Machine-learning estimates, not calculations

K(110)/Y2C(0001) interface / ML-predicted r2SCAN+rVV10 / interface separation energy 0.7 J m⁻²
Ta2Se(001)/NdMg2(110) interface / ML-predicted r2SCAN+rVV10 / interface separation energy 1.1 J m⁻²
Ba2ZrS4(001)/AgCoO2(0001) interface / ML-predicted r2SCAN+rVV10 / interface separation energy 1.4 J m⁻²
cubic CdS(100)/cubic CdSe(100) interface / ML-predicted r2SCAN+rVV10 / interface separation energy 0.9 J m⁻²
RbHoSe2(0001)/KInTe2(100) interface / ML-predicted r2SCAN+rVV10 / interface separation energy 0.3 J m⁻²
TaO2(100)/FeNi(100) interface / ML-predicted r2SCAN+rVV10 / interface separation energy 2 J m⁻²
LiPd(10-10)/NaErS2(10-14) interface / ML-predicted r2SCAN+rVV10 (remark: this method failed a lab check: work of separation) / interface separation energy 1.2 J m⁻²
Fm-3m LuS(100) on P-421m BaSe3(001) / ML-predicted r2SCAN+rVV10 (remark: this method failed a lab check: work of separation) / interface separation energy 1.9 J m⁻²
Er(10-10)/ThN(100) interface / ML-predicted r2SCAN+rVV10 / interface separation energy 2.3 J m⁻²
Co2Si(100)/hexagonal CdS(11-20) interface / ML-predicted r2SCAN+rVV10 (remark: this method failed a lab check: work of separation) / interface separation energy 2.1 J m⁻²
Fd-3m SrPd2(111) on P63/mmc Sr(0001) / ML-predicted r2SCAN+rVV10 / interface separation energy 1.5 J m⁻²
WC(10-11)/ZnSiO3(100) interface / ML-predicted r2SCAN+rVV10 (remark: this method failed a lab check: work of separation) / interface separation energy 2.1 J m⁻²
I4/mcm Co2B(110) on Pmmn Cu3Sn(001) / ML-predicted r2SCAN+rVV10 / interface separation energy 3.4 J m⁻²
Rh(110)/BiS2(10-1) interface / ML-predicted r2SCAN+rVV10 (remark: this method failed a lab check: work of separation) / interface separation energy 2.9 J m⁻²
Nb5Se4(100)/Ta2O5(111) interface / ML-predicted r2SCAN+rVV10 (remark: this method failed a lab check: work of separation) / interface separation energy 0.4 J m⁻²
Fm-3m Au(111) on P6/mmm YCo5(10-10) / ML-predicted r2SCAN+rVV10 / interface separation energy 2.9 J m⁻²
Au(100)/trigonal GeO2(10-10) interface / ML-predicted r2SCAN+rVV10 (remark: this method failed a lab check: work of separation) / interface separation energy 1.7 J m⁻²
Ag(001) on orthorhombic perovskite-type LaInO3(001) / ML-predicted r2SCAN+rVV10 (remark: this method failed a lab check: a work of adhesion's change between two substrates) / work of interfacial separation per unit area 1 J m⁻²
Ge2Sb2Te5(0001)/AuI(001) interface / ML-predicted r2SCAN+rVV10 / interface separation energy 0.2 J m⁻²
Co2Si(001)/MnPt(110) interface / ML-predicted r2SCAN+rVV10 / interface separation energy 3.7 J m⁻²
ZrIr3(111)/Ba2MgWO6(111) interface / ML-predicted r2SCAN+rVV10 (remark: this method failed a lab check: work of separation) / interface separation energy 1.8 J m⁻²
Fm-3m Ni(111) on Fm-3m Ag(110) / ML-predicted r2SCAN+rVV10 / interface separation energy 2.5 J m⁻²
Er(0001)/Na2S(111) interface / ML-predicted r2SCAN+rVV10 (remark: this method failed a lab check: work of separation) / interface separation energy 0.6 J m⁻²
RbLaO2(10-14)/Y3TaO7(010) interface / ML-predicted r2SCAN+rVV10 / interface separation energy 0.9 J m⁻²